Neural-network predictions for known or invented materials (not calculations):

Hf4MnPd (P4/mmm)
functional: ML-GGA-PBEsol
room-temperature resistivity: 42 μΩ cm

OsSn4 (Ccce)
functional: ML-GGA-PBEsol
room-temperature resistivity: 48 μΩ cm

orthorhombic Cu4Si4W5 (Cmmm, orthorhombic)
functional: ML-PBEsol + spin-orbit coupling
room-temperature resistivity: 41 μΩ cm

rhombohedral AlTi2C (R3m, rhombohedral)
functional: ML-r²SCAN
room-temperature resistivity: 13 μΩ cm

Cr5MoS4 (I4/m)
functional: ML-r²SCAN
room-temperature resistivity: 104 μΩ cm

RbHf5N6 (P-3m1)
functional: ML-r²SCAN
room-temperature resistivity: 37 μΩ cm

orthorhombic ZnNi5Sc6 (Cmmm, orthorhombic)
functional: ML-r²SCAN
room-temperature resistivity: 15 μΩ cm

monoclinic Bi2WZr (P21/c, monoclinic)
functional: ML-r²SCAN
room-temperature resistivity: 70 μΩ cm

hexagonal Ru3Ta (P-6m2, hexagonal)
functional: ML-r²SCAN
room-temperature resistivity: 25 μΩ cm

TbZn3 (Pnma)
functional: ML-r²SCAN
room-temperature resistivity: 43 μΩ cm

tetragonal CrNb3P5 (P41, tetragonal)
functional: ML-GGA-PBEsol
room-temperature resistivity: 83 μΩ cm

Ir3Al (Pm-3m)
functional: ML-GGA-PBEsol
room-temperature resistivity: 28 μΩ cm

trigonal Pd2Pt (P-3m1, trigonal)
functional: ML-PBEsol + spin-orbit coupling
room-temperature resistivity: 11 μΩ cm

trigonal Pb3In4Hg2 (P-3m1, trigonal)
functional: ML-GGA-PBEsol
room-temperature resistivity: 33 μΩ cm

K3Mg2 (P42/mnm)
functional: ML-r²SCAN
room-temperature resistivity: 23 μΩ cm

Lu3GaSe2 (Immm)
functional: ML-r²SCAN
room-temperature resistivity: 26 μΩ cm

Hf5Ti9N5 (Fddd)
functional: ML-r²SCAN
room-temperature resistivity: 73 μΩ cm

La2MnFeSi4 (Amm2)
functional: ML-r²SCAN
room-temperature resistivity: 118 μΩ cm

orthorhombic Pt4GaMn3ScGd3 (Pnma, orthorhombic)
functional: ML-r²SCAN
room-temperature resistivity: 99 μΩ cm

tetragonal InPt5Si (P4/mmm, tetragonal)
functional: ML-r²SCAN
room-temperature resistivity: 15 μΩ cm

orthorhombic PbIn4Sr3 (Cmcm, orthorhombic)
functional: ML-r²SCAN
room-temperature resistivity: 69 μΩ cm

hexagonal BeGaB (P63/mmc, hexagonal)
functional: ML-r²SCAN
room-temperature resistivity: 9 μΩ cm

triclinic Mn12SiP3 (P1, triclinic)
functional: ML-r²SCAN
room-temperature resistivity: 175 μΩ cm

orthorhombic SbTe3 (Cmcm, orthorhombic)
functional: ML-PBEsol + spin-orbit coupling
room-temperature resistivity: 23 μΩ cm

orthorhombic Zn5Ir6Ge (Cmmm, orthorhombic)
functional: ML-r²SCAN
room-temperature resistivity: 5 μΩ cm

trigonal Tl2S (P-3m1, trigonal)
functional: ML-GGA-PBEsol
room-temperature resistivity: 71 μΩ cm

orthorhombic Cu3Ag2Rb (Cmmm, orthorhombic)
functional: ML-r²SCAN
room-temperature resistivity: 10 μΩ cm

ThCo (Cmcm)
functional: ML-r²SCAN
room-temperature resistivity: 17 μΩ cm

orthorhombic Zn2Zr2Mg (Cmmm, orthorhombic)
functional: ML-r²SCAN
room-temperature resistivity: 51 μΩ cm

monoclinic PdGeAs2 (Cc, monoclinic)
functional: ML-PBEsol + spin-orbit coupling
room-temperature resistivity: 45 μΩ cm

Ca6AlZn6Fe6 (P42/mmc)
functional: ML-r²SCAN
room-temperature resistivity: 58 μΩ cm

ScCs2 (P63/mmc)
functional: ML-r²SCAN
room-temperature resistivity: 69 μΩ cm